| formula | symmetry | theory | result |
|---|---|---|---|
| As$_4$InRb | C2 | ML-r2SCAN | ion-clamped dielectric constant (r²SCAN) 8.1 |
| CrCsCuF$_6$ | Imma | ML-r2SCAN+U and HSE06 | electronic part of the relative permittivity (ε$_{el}$) 2.35 |
| GePtTi | F$\bar{4}$3m | ML-HSE06 | electronic part of the relative permittivity (ε$_{el}$) 15.7 |
| Sr2YTaO6 | C2/m | ML-r2SCAN and HSE06 | electronic part of the relative permittivity (ε$_{el}$) 3.85 |
| MgFe2Sb2(PO4)6 | R-3 | ML-r2SCAN+U and HSE06 | electronic part of the relative permittivity (ε$_{el}$) 2.91 |
| C$_9$H$_4$N$_2$O$_4$Pb | P2$_1$/c | ML-r2SCAN | ion-clamped dielectric constant (r²SCAN) 3.55 |
| GeO$_{32}$Ti$_{15}$ | P$\bar{4}$m2 | ML-r2SCAN+U and HSE06 | electronic part of the relative permittivity (ε$_{el}$) 5.17 |
| O$_3$RaZn$_2$ | P2$_1$/m | ML-r2SCAN | ion-clamped dielectric constant (r²SCAN) 4.08 |
| O$_8$PdSr$_6$ | Fm$\bar{3}$m | ML-r2SCAN | electronic part of the relative permittivity (ε$_{el}$) 3.86 |
| CH$_6$N$_6$O | P2$_1$/c | ML-r2SCAN | ion-clamped dielectric constant (r²SCAN) 2.59 |
| FeO$_{14}$S$_2$Te$_2$Y$_2$ | P$\bar{1}$ | ML-r2SCAN and HSE06 | electronic part of the relative permittivity (ε$_{el}$) 3.15 |
| BaZn2BeS4 | I-42m | ML-r2SCAN | ion-clamped dielectric constant (r²SCAN) 5.38 |
| Ge$_2$NaO$_4$RbS$_4$Y$_2$ | Cm | ML-r2SCAN and r2SCAN+rVV10 | electronic part of the relative permittivity (ε$_{el}$) 3.84 |
| Ca$_3$InP$_3$ | Pnma | ML-r2SCAN and r2SCAN+rVV10 | electronic part of the relative permittivity (ε$_{el}$) 8.3 |
| AlBa$_2$S$_5$Y | Cmc2$_1$ | ML-HSE06 | electronic part of the relative permittivity (ε$_{el}$) 4.71 |
| HfMoNa$_2$O$_6$ | P$\bar{3}$1c | ML-r2SCAN | electronic part of the relative permittivity (ε$_{el}$) 3.95 |
| Fe12SbO4(PO4)7 | P-1 | ML-r2SCAN+U+rVV10 and HSE06 | electronic part of the relative permittivity (ε$_{el}$) 3.26 |
| As$_4$Pt$_3$Zr$_3$ | I$\bar{4}$3d | ML-r2SCAN | electronic part of the relative permittivity (ε$_{el}$) 24.7 |
| FeNi$_3$O$_{24}$Pd$_3$Sb$_9$ | P2$_1$ | ML-HSE06 | electronic part of the relative permittivity (ε$_{el}$) 5.09 |
| F$_6$Li$_3$Tl | P31c | ML-HSE06 | electronic part of the relative permittivity (ε$_{el}$) 2.26 |
| Bi$_3$K$_3$SbTe$_{10}$Tl$_2$Y | Cm | ML-HSE06+D3 | electronic part of the relative permittivity (ε$_{el}$) 12.7 |
| NaBa3RuS6 | R-3c | ML-r2SCAN | electronic part of the relative permittivity (ε$_{el}$) 7.61 |
| BCsO$_2$ | R$\bar{3}$c | ML-HSE06 | electronic part of the relative permittivity (ε$_{el}$) 2.42 |
| Ca2HfCeS6 | No. 14 | ML-r2SCAN | electronic part of the relative permittivity (ε$_{el}$) 7.57 |